Estimated by a model fitted to DFT

{"formula": "orthorhombic ScGe2(010) covered by cubic ThTe(100)", "xc": "surrogate r2SCAN+rVV10", "work of separation per unit area [J/m^2]": 4.04}
{"formula": "cubic Mg2GeO4(111) covered by orthorhombic SiSe2(100)", "xc": "surrogate r2SCAN+rVV10", "work of separation per unit area [J/m^2]": 0.5}
{"formula": "Pm-3m Ti3AlC(100) on Im-3m Na(110)", "xc": "surrogate r2SCAN+rVV10", "work of separation per unit area [J/m^2]": 1.05}
{"formula": "cubic Mg2GeO4(110) covered by orthorhombic CaZrO3(100)", "xc": "surrogate r2SCAN+rVV10", "work of separation per unit area [J/m^2]": 3.1}
{"formula": "orthorhombic LaYO3(110) covered by orthorhombic BaPbO3(110)", "xc": "surrogate r2SCAN+rVV10", "work of separation per unit area [J/m^2]": 2.69}
{"formula": "V(110)/LaInO3(010) interface", "xc": "surrogate r2SCAN+rVV10", "remark": "this method failed a lab check: a work of adhesion's change between two substrates", "interface separation energy [J/m^2]": 3.91}
{"formula": "P4/mmm Sr2Nb5O9(001) on P6/mmm YSi2(10-11)", "xc": "surrogate r2SCAN+rVV10", "work of separation per unit area [J/m^2]": 0.91}
{"formula": "monoclinic In2Ge2O7(111) covered by rhombohedral CsICl2(11-20)", "xc": "surrogate r2SCAN+rVV10", "work of separation per unit area [J/m^2]": 0.37}
{"formula": "cubic NbN(100) covered by monoclinic HfTe3(001)", "xc": "surrogate r2SCAN+rVV10", "work of separation per unit area [J/m^2]": 1.09}
{"formula": "W(110) (Im-3m) covered by cubic V3Ge(111)", "xc": "surrogate r2SCAN+rVV10", "work of separation per unit area [J/m^2]": 5.03}
{"formula": "cubic Cu2O(111) covered by orthorhombic TiB(001)", "xc": "surrogate r2SCAN+rVV10", "remark": "this method failed a lab check: work of separation", "work of separation per unit area [J/m^2]": 3.57}
{"formula": "hexagonal MoS2(0001) covered by tetragonal TiAl(110)", "xc": "surrogate r2SCAN+rVV10", "remark": "this method failed a lab check: work of separation", "work of separation per unit area [J/m^2]": 1.09}
{"formula": "Fm-3m LaS(100) on P-3m1 CaMg2As2(10-11)", "xc": "surrogate r2SCAN+rVV10", "remark": "this method failed a lab check: work of separation", "work of separation per unit area [J/m^2]": 1.04}
{"formula": "cubic CsH(100) covered by orthorhombic Nb5B6(010)", "xc": "surrogate r2SCAN+rVV10", "remark": "this method failed a lab check: work of separation", "work of separation per unit area [J/m^2]": 1.13}
{"formula": "cubic ZnSe2(110) covered by cubic Xe(100)", "xc": "surrogate r2SCAN+rVV10", "work of separation per unit area [J/m^2]": 0.19}
{"formula": "Pmmn Cu3Al(021) on P6/mmm YCo5(0001)", "xc": "surrogate r2SCAN+rVV10", "work of separation per unit area [J/m^2]": 3.84}